Approximate values from a learned model for possibly hypothetical materials (not calculations)

Within ML-DFT (r2SCAN), the Au-Pr-Sn compound Au<sub>4</sub>Pr<sub>2</sub>Sn (R-3m, #166) is found to have a states at the Fermi level of 0.421 per eV per atom.

Within ML-r²SCAN+U+rVV10, PbMg<sub>7</sub>Mo<sub>16</sub>O<sub>32</sub> (lead magnesium molybdenum oxide) (I-42m, #121) (for T = 300 K) is found to have a lattice thermal conductivity in 100 nm grains of 4.5 W/(m K).

Pt<sub>9</sub>Sn<sub>2</sub>Te (platinum tin telluride) (P4/mmm, #123) was studied in ML-DFT (r2SCAN), where its unscreened plasma energy of free electrons equals 2.64 eV.

Zr6ZnHf (P4/mmm) was studied in ML-DFT (r2SCAN), where its interband ε2 (3 eV) equals 14.5.